# Values estimated by a neural network (not calculations)

ML-r²SCAN+rVV10 run on ScTaO3S (space group P2/c), (11-1) surface finished: ionization potential (IP) = 6.58 eV
ML-DFT-r2SCAN run on monoclinic NH4TlGe2Cl6 (space group Pc, no. 7), (101) surface finished: ionization potential (IP) = 6.55 eV
ML-DFT-r2SCAN run on triclinic Cs2TlGdCl6 (space group P1, no. 1), (010) surface finished: ionization potential (IP) = 6.32 eV
ML-r²SCAN+U run on monoclinic La2NiSeO6 (space group C2/c, no. 15), (20-1) surface finished: ionization potential (IP) = 5.30 eV
ML-r²SCAN+rVV10 run on monoclinic Zn3Al6SiP4Se8 (space group P2, no. 3), (110) surface finished: ionization potential (IP) = 5.82 eV
ML-r²SCAN+rVV10 run on monoclinic AgCdHgAlS4 (space group Pc, no. 7), (010) surface finished: ionization potential (IP) = 6.19 eV
ML-DFT-r2SCAN run on NaSrSb (space group Pnma), (210) surface finished: ionization potential (IP) = 3.95 eV
ML-DFT-r2SCAN run on rhombohedral GeSi7C8 (space group R3m, no. 160), (0001) surface finished: ionization potential (IP) = 5.17 eV
ML-DFT-r2SCAN run on monoclinic Tl2Ge2O7 (space group C2/m, no. 12), (40-1) surface finished: ionization potential (IP) = 7.49 eV
ML-r²SCAN+rVV10 run on monoclinic Sc3BSe6 (space group P21, no. 4), (001) surface finished: ionization potential (IP) = 6.10 eV
ML-DFT-r2SCAN run on monoclinic InPO4 (space group C2/m, no. 12), (110) surface finished: ionization potential (IP) = 7.49 eV
ML-r²SCAN+rVV10 run on orthorhombic Ba2BiInO5 (space group P2221, no. 17), (110) surface finished: ionization potential (IP) = 4.37 eV
ML-DFT-r2SCAN run on tetragonal RbInO2 (space group I-42d, no. 122), (101) surface finished: ionization potential (IP) = 3.65 eV
ML-r²SCAN+rVV10 run on triclinic Sn(N3)3 (space group P-1, no. 2), (1-12) surface finished: ionization potential (IP) = 6.73 eV
ML-DFT-r2SCAN run on orthorhombic GeSeF2 (space group Pmma, no. 51), (101) surface finished: ionization potential (IP) = 7.21 eV
ML-DFT-r2SCAN run on orthorhombic SnO2 (space group Pnma, no. 62), (011) surface finished: ionization potential (IP) = 7.94 eV